Compound; Symmetry; Case; Theory; Remark; Result
Rb5Li5NdPuO10; C2/m; at 300 K; ML-r2SCAN+U; -; median group velocity of heat-carrying phonons 2.24 km/s
K3NpO2Cl4; C2/c; (11-1) surface; ML-r2SCAN+rVV10; -; estimated surface band gap 1.75 eV
MoCrCa3F11; C2/c; T = 300 K; ML-r2SCAN+U; -; median group velocity of heat-carrying phonons 2.70 km/s
C14H18N4O2; Cc; -; ML-r2SCAN+rVV10 shifted to the HSE06 gap; -; long-wavelength limit of the optical refractive index n_∞ 1.75
BaMg2Ti2Se7; R3; -; ML-DFT (r2SCAN); -; ab-plane hole mass 0.88 m_e
melt-quenched amorphous SiO2-Lu2O3 (molar ratio 87:13); -; -; ML-r2SCAN+rVV10; a learned potential made the glass; mean cation coordination number 4.42
Cr3Si2N6; R-3m; -; ML-DFT (r2SCAN); -; cell volume per atom 9.54 A^3/atom
Ba6Mn3O; Cmc21; -; ML-DFT (r2SCAN); -; incompressibility K 17 GPa